Estimated by a model fitted to DFT

When the nearest-neighbour configuration of a single Cl atom replacing C and the Ti-on-Si substitution in 4H-SiC is calculated with ML-HSE06, the binding energy (positive if they attract) (Fermi level at the conduction band's bottom) is 1.39 eV.
We ran ML-HSE06 on In at a site normally held by Hf paired with the Cr interstitial at nearest-neighbour distance in monoclinic HfO2 and found that its binding energy (positive if they attract) (In_Hf(-1) + Cr_i(+3) → In_Hf–Cr_i(+2)) is 1.11 eV.